Estimated by a model fitted to DFT

quartz-type GeO2, arsenic–lutetium defect pair (As_Ge–Lu_Ge) by surrogate hybrid DFT (HSE06) => E_bind (positive means attraction) for (As_Ge-Lu_Ge) (q = +1) from As_Ge (q = +1) + Lu_Ge (q = 0) 0.6 eV
diamond cubic Si [Fd-3m], Sb on Si's site next to interstitial Cu by ML-predicted hybrid DFT (HSE06) => E_bind (positive means attraction) for EF = Ev + Eg/2 -0.4 eV
baddeleyite-type HfO2, copper–oxygen defect pair (Cu_Hf–O_i) by estimated hybrid DFT (HSE06) => E_bind (positive means attraction) for (Cu_Hf-O_i) (q = -2) from Cu_Hf (q = -2) + O_i (q = 0) 0.88 eV
θ-Al2O3, boron–sodium defect pair (B_Al–Na_i) by ML-hybrid DFT (HSE06) => E_bind (positive means attraction) for neutral defects 0.84 eV
cassiterite (SnO2), chlorine–copper defect pair (Cl_O–Cu_i) by ML-predicted hybrid DFT (HSE06) => E_bind (positive means attraction) for (Cl_O-Cu_i) (q = +3) from Cl_O (q = +1) + Cu_i (q = +2) -0.61 eV
3C-SiC [F-43m, #216], indium–hydrogen defect pair (In_Si–H_i) by ML-hybrid DFT (HSE06) => E_bind (positive means attraction) for p-type limit, EF = Ev 0.87 eV
zinc-blende SiGe, fluorine–phosphorus defect pair (F_Ge–P_Ge), an ordered alloy by estimated hybrid DFT (HSE06) => E_bind (positive means attraction) for EF = Ev + Eg/2 0.42 eV
A-type La2O3, magnesium–titanium defect pair (Mg_La–Ti_La) by estimated hybrid DFT (HSE06) => E_bind (positive means attraction) for neutral defects 3.4 eV
h-BN [P63/mmc, #194], nitrogen–manganese defect pair (N_B–Mn_i) by surrogate hybrid DFT (HSE06) => E_bind (positive means attraction) for p-type limit, EF = Ev -0.41 eV
rock-salt MgO, arsenic–vacancy defect pair (As_O–Vac_O) by estimated hybrid DFT (HSE06) => E_bind (positive means attraction) for p-type limit, EF = Ev -1.81 eV
β-Si3N4 [P63/m, #176], strontium–nitrogen defect pair (Sr_Si–N_i) by ML-estimated hybrid DFT (HSE06) => E_bind (positive means attraction) for (Sr_Si-N_i) (q = +1) from Sr_Si (q = 0) + N_i (q = +1) 2.08 eV
cubic BAs [F-43m, #216], lithium–scandium defect pair (Li_B–Sc_B) by estimated hybrid DFT (HSE06) => E_bind (positive means attraction) for neutral defects 0.5 eV
zinc-blende ZnSe, sulfur–nickel defect pair (S_Se–Ni_i) by estimated hybrid DFT (HSE06) => E_bind (positive means attraction) for (S_Se-Ni_i) (q = +2) from S_Se (q = 0) + Ni_i (q = +2) 0.05 eV
Ge-I, copper–oxygen defect pair (Cu_i–O_i) by estimated hybrid DFT (HSE06) => E_bind (positive means attraction) for EF = Ev + Eg/2 0.25 eV
bixbyite In2O3, zirconium–lithium defect pair (Zr_In–Li_i) by ML-predicted hybrid DFT (HSE06) => E_bind (positive means attraction) for (Zr_In-Li_i) (q = +2) from Zr_In (q = +1) + Li_i (q = +1) -0.35 eV
HfZrO4 [Pc, #7], fluorine–rhenium defect pair (F_O–Re_Hf), an ordered alloy by ML-predicted hybrid DFT (HSE06) => E_bind (positive means attraction) for Fermi level at the host's own trapped hole's level -2.33 eV
GaSb-I, rhenium–hydrogen defect pair (Re_Ga–H_i) by ML-estimated hybrid DFT (HSE06) => E_bind (positive means attraction) for (Re_Ga-H_i) (q = -1) from Re_Ga (q = 0) + H_i (q = -1) 0.59 eV
InGaZnO4 [P2/m, #10], beryllium–potassium defect pair (Be_Zn–K_i), an ordered alloy by surrogate hybrid DFT (HSE06) => E_bind (positive means attraction) for p-type limit, EF = Ev 0 eV
rutile TiO2 [P42/mnm, #136], beryllium–silicon defect pair (Be_Ti–Si_Ti) by ML-hybrid DFT (HSE06) => E_bind (positive means attraction) for EF = Ev + Eg/2 0.15 eV
diamond (C), defect pair of an interstitial chlorine atom and an interstitial vanadium atom by ML-hybrid DFT (HSE06) => E_bind (positive means attraction) for n-type limit, EF = Ec 2.34 eV
monoclinic ZrO2 [P21/c, #14], nitrogen–oxygen defect pair (N_O–O_i) by ML-estimated hybrid DFT (HSE06) => E_bind (positive means attraction) for (N_O-O_i) (q = +3) from N_O (q = +3) + O_i (q = 0) 2.82 eV
zinc-blende AlAs, hafnium–iron defect pair (Hf_Al–Fe_i) by ML-hybrid DFT (HSE06) => E_bind (positive means attraction) for (Hf_Al-Fe_i) (q = 0) from Hf_Al (q = 0) + Fe_i (q = 0) 0.38 eV
beta-Ga2O3 [C2/m], Al on Ga's site next to Te on O's site by ML-predicted hybrid DFT (HSE06) => E_bind (positive means attraction) for (Al_Ga-Te_O) (q = +2) from Al_Ga (q = 0) + Te_O (q = +2) 0.09 eV
tungstenite (WS2) [P63/mmc, #194], carbon–calcium defect pair (C_W–Ca_W) by ML-hybrid DFT (HSE06) => E_bind (positive means attraction) for (C_W-Ca_W) (q = 0) from C_W (q = 0) + Ca_W (q = 0) 1.62 eV
wurtzite ZnO [P63mc], S on O's site next to Sn on Zn's site by surrogate hybrid DFT (HSE06) => E_bind (positive means attraction) for EF = Ev + Eg/2 -0.03 eV
sinoite (Si2N2O), arsenic–carbon defect pair (As_Si–C_O) by surrogate hybrid DFT (HSE06) => E_bind (positive means attraction) for neutral defects 3.54 eV
2H-WSe2, phosphorus–phosphorus defect pair (P_Se–P_Se) by estimated hybrid DFT (HSE06) => E_bind (positive means attraction) for (P_Se-P_Se) (q = -1) from P_Se (q = -1) + P_Se (q = 0) 0.13 eV
wurtzite AlN [P63mc, #186], vacancy–lithium defect pair (Vac_Al–Li_i) by ML-hybrid DFT (HSE06) => E_bind (positive means attraction) for n-type limit, EF = Ec 3.73 eV
2H-MoS2 [P63/mmc], Cu on Mo's site next to interstitial F by ML-predicted hybrid DFT (HSE06) => E_bind (positive means attraction) for p-type limit, EF = Ev 0.51 eV
quartz (SiO2) [P3221, #154], boron–strontium defect pair (B_Si–Sr_Si) by ML-estimated hybrid DFT (HSE06) => E_bind (positive means attraction) for neutral defects 2.49 eV
zinc-blende InP, nitrogen–lithium defect pair (N_P–Li_i) by ML-hybrid DFT (HSE06) => E_bind (positive means attraction) for (N_P-Li_i) (q = +1) from N_P (q = 0) + Li_i (q = +1) 0 eV
hafnon (HfSiO4), barium–vacancy defect pair (Ba_Hf–Vac_O) by ML-predicted hybrid DFT (HSE06) => E_bind (positive means attraction) for (Ba_Hf-Vac_O) (q = -4) from Ba_Hf (q = -2) + Vac_O (q = -2) -0.72 eV